# Approximate values from a learned model for possibly hypothetical materials

orthorhombic germanium monosulfide (001) on cubic zinc telluride (110)
functional: ML-r²SCAN+rVV10 with HSE06 band edges
valence offset (film less substrate): 0.08 eV

cubic zinc selenide (110) on cubic indium arsenide (110)
functional: ML-r²SCAN+rVV10 with HSE06 band edges
valence offset (film less substrate): -0.85 eV

monoclinic yttrium orthosilicate (10-1) on tetragonal BaAu2O4(100)
functional: ML-r²SCAN+rVV10 with HSE06 band edges
valence offset (film less substrate): -1.02 eV

R-3m RbSmO2(10-14) on P-4m2 CdZnTe2(100) [zincblende (110)]
functional: ML-r²SCAN+rVV10 with HSE06 band edges
remark: 4f levels left out
valence offset (film less substrate): -1.14 eV

B1 potassium fluoride (100) on L-Mg2NF(001)
functional: ML-r²SCAN+rVV10 with HSE06 band edges
valence offset (film less substrate): -4.99 eV

orthorhombic cadmium diphosphide (110) on spinel zinc chromite (111)
functional: ML-r²SCAN+rVV10 with HSE06 band edges
valence offset (film less substrate): 1.34 eV

Fm-3m Cs2ZrCl6(111) on P21/c Ba2TiO4(001)
functional: ML-r²SCAN+rVV10 with HSE06 band edges
valence offset (film less substrate): -2.24 eV

rhombohedral sodium bismuthate (0001) on wurtzite-stannite Cu2MgSiS4(010)
functional: ML-r²SCAN+rVV10 with HSE06 band edges
valence offset (film less substrate): -1.82 eV

cubic potassium magnesium fluoride (100) on β-BaCu4S3(011)
functional: ML-r²SCAN+rVV10 with HSE06 band edges
valence offset (film less substrate): -5.30 eV

cubic beryllium selenide (110) on cubic silicon(111)
functional: ML-r²SCAN+rVV10 with HSE06 band edges
valence offset (film less substrate): -1.60 eV

tetragonal AgYTe2(001) on cubic antiperovskite Na3OCl(100)
functional: ML-r²SCAN+rVV10 with HSE06 band edges
valence offset (film less substrate): 2.19 eV

trigonal selenium(10-10) on orthorhombic YCuS2(100)
functional: ML-r²SCAN+rVV10 with HSE06 band edges
valence offset (film less substrate): 0.34 eV

B1 potassium fluoride (100) on hexagonal tungsten diselenide (0001), lattice match 2
functional: ML-r²SCAN+rVV10 with HSE06 band edges
valence offset (film less substrate): -2.94 eV

trigonal Ce2N2Se(01-11) on orthorhombic strontium zirconate (010)
functional: ML-r²SCAN+rVV10 with HSE06 band edges
valence offset (film less substrate): 1.94 eV

tetragonal Bi2OS2(001) on hexagonal Ba4Ta2O9(0001)
functional: ML-r²SCAN+rVV10 with HSE06 band edges
valence offset (film less substrate): -0.47 eV

B1 potassium iodide (100) on tetragonal platinum(II) sulfide (001), lattice match 2
functional: ML-r²SCAN+rVV10 with HSE06 band edges
valence offset (film less substrate): -0.64 eV